Estimates, from a fitted model

For each compound: ML-estimated Debye temperature [K]; ML-estimated bulk modulus K [GPa]; ML-estimated volume per atom [Å³]; ML-estimated thermal conductivity [W/(m K)]; ML-estimated highest phonon frequency [cm⁻¹]
Ga1 O3 Yb1, 481 192 11.23 6.0 696
BaNi2As1.98P0.02, 236 65 20.1 13.3 244
LaRu4Ga0.08Sb11.92, 272 98 23.5 2.20 235
In1 Sc1 Si4, 408 85 18.13 22.6 408
F7 Mn1 Ta1, 234 17.9 15.24 1.47 718
Dy2Rh7Sn3, 287 163 17.26 12.4 250
Nb20.4Ru5.55Fe0.15Ge3.9, 407 224 16.59 13.0 295
ErSi2Ir, 304 160 16.97 15.6 410